README: all listed values are machine-learned estimates of what the stated method would give and should not be cited as calculations or measurements. Some random noise has been added.

Based on estimated HSE06, the binding energy for the first-neighbour pair formed by one Mn atom in an interstitial position and the Ni_i defect in zinc-blende GaP (remark: all defects neutral) is estimated at 1.13 eV.
The table lists the estimated HSE06 pair binding energy (energy of the isolated neutral defects minus that of the neutral pair) for the Mo_i defect adjacent to Sb on the C sublattice in 3C-SiC as 0.5 eV.
We consider a pair of adjacent defects in SiC (P63mc) comprising Mo at a site normally held by Si and Pd on the Si sublattice, for which the estimated HSE06 binding energy (drop in energy from two distant neutral defects to one neutral pair) is 1.4 eV.
Within the estimated HSE06 approximation, the defect-defect binding energy for one Sn atom in place of a host Cd atom and a vacant Cd site on neighbouring sites in CdTe (remark: all defects neutral) takes the value 1.4 eV.
Checked the estimated HSE06 neutral-state binding energy for the Pt interstitial next to Sc at an interstitial site in bulk 2H-WSe2 and got about 0.7 eV.
With estimated HSE06, the binding energy (drop in energy from two distant neutral defects to one neutral pair) for a single Ag interstitial immediately neighbouring Mo at an interstitial site in GeO2 (P3121) is -0.02 eV.
We report the estimated HSE06 pair binding strength (energy by which the neutral pair lies below its separate neutral constituents) for zinc-blende ZnS containing Mo at a site normally held by Zn and a single S vacancy as nearest neighbours as about 1.31 eV.
The estimated HSE06 prediction for the pair stabilization energy (energy saved by combining two neutral defects into a neutral complex) of the N_i defect paired with one C atom in place of a host O atom at nearest-neighbour distance in polar orthorhombic HfO2 is 4.6 eV.
Q: What is the estimated HSE06 pair binding energy (neutral charge states, negative if unbound) for the nearest-neighbour pair of a single Co interstitial and Sb occupying one C site in 3C-SiC? A: 0.5 eV.
Estimated HSE06 puts the defect-pair binding energy (all species neutral, positive for attraction) for the P-on-W substitution next to the Fe_W substitutional defect in monolayer WS2 at 1.1 eV.
With estimated HSE06, the binding energy (cost of moving the two defects far apart, all species neutral) for zinc-blende ZnS with Mg substituting for Zn sitting right next to interstitial Ti is 0.8 eV.
For the Cu interstitial directly beside vanadium occupying one Al site in α-Al2O3, estimated HSE06 gives the complex binding energy (sum of the two neutral formation energies minus that of the neutral pair) as 1.3 eV.
For an interstitial Hf atom in the first coordination shell of the C_i defect in 3C-SiC, the neutral-state binding energy at the estimated HSE06 level of theory is 2.2 eV.
Modelling the 1NN complex of substitutional W on the Sc site with interstitial W in Sc2O3 (Ia-3) (remark: all defects neutral) with estimated HSE06, one finds that the defect-pair binding energy is 0.83 eV.
Within the estimated HSE06 approximation, the defect-defect binding energy for a pair of adjacent defects in Y2O3 comprising an extra H atom between lattice sites and the Pt interstitial (remark: all defects neutral) takes the value 1.5 eV.
In the case of the first-neighbour pair formed by Cu on the Ti sublattice and Nb on the Ti sublattice in TiO2 (I41/amd), the association energy (energy released on pairing, with all species neutral) from estimated HSE06 is 3.0 eV.
